Approximate values from a learned model.

ML-r²SCAN+rVV10 run on tetragonal MoO2(001) grown on LiF(100) (remark: this method failed a lab check) finished: work per unit area to separate the interface into two free surfaces = 0.83 J/m²
ML-r²SCAN on a learned potential's paths run on monoclinic Sc2NiAg2Sb (Pm), Ni vacancy migration, path: the easiest finished: migration energy ΔEm = 1.29 eV